SnSc2O5 (Cmc21, orthorhombic) / ML-DD-r²SCANH / estimated band gap 6.4 eV
Zn2MgSeO6 (C2/c, monoclinic) / ML-HSE06 hybrid DFT / estimated band gap 3.4 eV
NbNaO3 (P4/mbm, tetragonal) / ML-HSE06 hybrid DFT / estimated band gap 3.1 eV
MgLiKO2 (C2/c, monoclinic) / ML-HSE06 hybrid DFT / estimated band gap 5.1 eV
ZrKS2F (Pnma, orthorhombic) / ML-HSE06 hybrid DFT / estimated band gap 2.5 eV
GaCsTeCl6 (P-31c, trigonal) / ML-HSE06 hybrid DFT / estimated band gap 3.3 eV
TaCoSe4 (Cm, monoclinic) / ML-HSE06 hybrid DFT / estimated band gap 0.2 eV
Ba7VO2(O2)7 (Cm) / ML-PBE0 / estimated band gap 4.1 eV
AuFr5H4 (Immm, orthorhombic) / ML-HSE06 hybrid DFT / estimated band gap 2.2 eV
Zn3P4S (Pna21, orthorhombic) / ML-HSEsol / estimated band gap 2.2 eV
CdHSF (Pmn21, orthorhombic) / ML-HSE06 hybrid DFT / estimated band gap 2.7 eV
Ir12RhCo3 (P4/mmm, tetragonal) / ML-HSE06 hybrid DFT / estimated band gap 0.0 eV
Zn2Mg4TlLiO8 (I4/mmm, tetragonal) / ML-HSE06 hybrid DFT / estimated band gap 2.2 eV
SrLa2GeN4 (Cmcm) / ML-HSE06 hybrid DFT / estimated band gap 1.7 eV
Mo2ScCsO8 (P-3m1, trigonal) / ML-HSE06 hybrid DFT / estimated band gap 5.3 eV
BaLiKCl4 (P21/m, monoclinic) / ML-HSE06 hybrid DFT / estimated band gap 6.4 eV
SnCuYSe2S (Cmcm, orthorhombic) / ML-HSE06 hybrid DFT / estimated band gap 1.8 eV
NaKTeO4 (P31c, trigonal) / ML-HSE06 hybrid DFT / estimated band gap 4.6 eV
PdNiZrGe (F-43m, cubic) / ML-HSE06 hybrid DFT / estimated band gap 0.0 eV
IrNa2Br6 (Fm-3m, cubic) / ML-HSE06 hybrid DFT / estimated band gap 0.2 eV
Ga2Y5Te (P-6, hexagonal) / ML-HSE06 hybrid DFT / estimated band gap 0.0 eV
MnLaF7 (P21/c, monoclinic) / ML-HSE06 hybrid DFT / estimated band gap 5.3 eV
MgKF3 (Pm-3m, cubic) / ML-DD-r²SCANH with spin-orbit coupling / estimated band gap 11.3 eV
Na2O2Br (C2/c, monoclinic) / ML-HSE06 hybrid DFT / estimated band gap 2.4 eV